Calculated results with some random noise added

Crystal & Symmetry & System & Method & Remark & Result \\
\hline
CuAu-type As2GaIn & - & defect pair of an In-site vacancy and a substitutional Sn impurity at the In site (V_In–Sn_In), an ordered alloy & approximate HSE06 hybrid DFT & Sn_In–v_In can rearrange into a lower defect; v_In can rearrange into a lower defect & Eb (positive = bound) for n-type limit, EF = Ec 0.68 eV \\
α-tin monoxide & - & tin divacancy (V_Sn–V_Sn) & approximate HSE06 hybrid DFT & the host may rearrange around v_Sn–v_Sn(-2) & Eb (positive = bound) for neutral defects 0.63 eV \\
4H-silicon carbide & - & defect pair of interstitial F and a substitutional B impurity at the Si site (F_i–B_Si) & approximate HSE06 hybrid DFT & B_Si–F_i can rearrange into a lower defect & (0/2−) transition level above the valence band 2.53 eV \\
wurtzite beryllium oxide & - & Br interstitial migration, singly negative & approximate r2SCAN meta-GGA & - & three-dimensional migration energy 3.05 eV \\
zincite (zinc oxide) & - & defect pair of a Zn-site vacancy and a substitutional Ag impurity at the Zn site (V_Zn–Ag_Zn) & approximate HSE06 hybrid DFT & - & Eb (positive = bound) for (Ag_Zn–V_Zn)′′′ from Ag_Zn′ + V_Zn′′ -0.71 eV \\
A-lanthanum oxide & - & defect pair of a substitutional Y impurity at the La site and a substitutional Ge impurity at the La site (Y_La–Ge_La) & approximate HSE06 hybrid DFT & Ge_La–Y_La(-1) has rearranged away from the named sites; the host may rearrange around Ge_La–Y_La(-1); the host may rearrange around Ge_La–Y_La(-3) & (1−/3−) transition level above the valence band 4.56 eV \\
Ga2O3 & C2/m & Sn migration by the interstitial mechanism, β-phase, charge +2 & approximate HSE06 hybrid DFT & - & Em along [0 1 0] 1.18 eV \\
silicon-I & - & defect pair of interstitial Cu and a substitutional B dopant (Cu_i–B_Si) & approximate HSE06 hybrid DFT & - & Eb (positive = bound) for (B_Si–Cu_i)^× from B_Si′ + Cu_i^• 0.69 eV \\
wurtzite aluminum nitride & P6_3mc & defect pair of a substitutional Y impurity at the Al site and a substitutional Y impurity at the Al site (Y_Al–Y_Al) & approximate HSE06 hybrid DFT & - & Eb (positive = bound) for (Y_Al–Y_Al)′ from Y_Al^× + Y_Al^× + e⁻ -0.23 eV \\
zinc-blende GaP & F-43m & Cd on Ga's site next to O on P's site & approximate HSE06 hybrid DFT & - & Eb (positive = bound) for neutral defects 2.68 eV \\
monoclinic hafnium oxide & P2_1/c & defect pair of interstitial N and a substitutional Ti impurity at the Hf site (N_i–Ti_Hf) & approximate HSE06 hybrid DFT & Ti_Hf–N_i(-3) can rearrange into a lower defect; Ti_Hf–N_i can rearrange into a lower defect & (1−/3−) transition level above the valence band 2.92 eV \\
baddeleyite (zirconia) & - & substitutional Ba impurity at the Zr site (Ba_Zr) & approximate HSE06 hybrid DFT & the host may rearrange around Ba_Zr(+2); the host may rearrange around Ba_Zr(+1); a lower state of Ba_Zr(+1) may be missing; a lower state of Ba_Zr(+2) may be missing & (2+/1+) double donor level above the valence band 0.73 eV \\
alpha-gallium nitride & - & defect pair of a N-site vacancy and a substitutional Al impurity at the Ga site (V_N–Al_Ga) & approximate HSE06 hybrid DFT & - & Eb (positive = bound) for (Al_Ga–V_N)^• from Al_Ga^× + V_N^• -0.54 eV \\
bulk 2H-tungsten diselenide & - & Si interstitial migration, doubly positive & approximate r2SCAN meta-GGA & - & energy barrier for migration within the (0 0 1) plane 1.28 eV \\
2H-molybdenum disulfide & P6_3/mmc & defect pair of a substitutional O impurity at the S site and a substitutional F impurity at the S site (O_S–F_S) & approximate HSE06 hybrid DFT & - & (0/1−) acceptor level below the conduction band -0.49 eV \\
diamond-cubic carbon & - & diffusion of C-site Ge via C vacancies, doubly negative & approximate r2SCAN meta-GGA & - & three-dimensional migration energy 8.15 eV \\